Learned estimates of DFT results for possibly hypothetical materials:

[ML-r²SCAN] O7SbTa2 (space group Cc) (remark: without LO-TO splitting): highest optical phonon frequency at Γ = 947 cm^-1
[ML-r2SCAN+rVV10 with HSE06 band edges] Fm-3m ScS(100) on R-3m Sb2Te3(0001) (remark: this method failed a lab check): n-type Schottky barrier height = -0.47 eV
[ML-r2SCAN and r2SCAN+rVV10] Sr2MgSb2 (space group Ibam): static k value = 16.0
[ML-r2SCAN+rVV10] B1 LiF(100)/trigonal SnS2(0001) (remark: this method failed a lab check): ideal work of separation (W_sep) = 0.24 J/m^2
[ML-r²SCAN] TaVW4 (space group P-3m1): enthalpy of formation = -0.05 eV atom⁻¹
[ML-r²SCAN] BaCaSe8Sr6 (space group Pm-3m): incompressibility = 43.8 GPa
[ML-r²SCAN] CuMn2CrTi2S8 (space group Cm): shear elastic modulus = 34.3 GPa
[an ML model of a dielectric-dependent hybrid with spin–orbit coupling] junction between NaTaO3 and Ba0.5Pb0.5Hf0.25Ti0.75O3 on Ba0.5Sr0.5TiO3(001) (remark: this method failed a lab check): valence band discontinuity ΔEv (positive if higher in NaTaO3) = -0.95 eV